Surrogate-model predictions

Task: estimate the ML-estimated HSE result for In_Hf-Be_Hf in m-hafnium oxide (remark: shallow levels aren't counted).
Answer: (0/1+) CTL above the VBM 0.64 eV

Task: estimate the estimated HSE result for Ti_Ga-Ti_Ga in monoclinic gallium oxide (remark: shallow levels aren't counted).
Answer: (0/1+) CTL above the VBM 3.63 eV

Q: What does ML-predicted HSE give for Fe_Al-F_O in alpha-alumina (space group R-3c) (remark: shallow levels aren't counted)?
A: The (2+/3+) CTL above the VBM is 0.03 eV.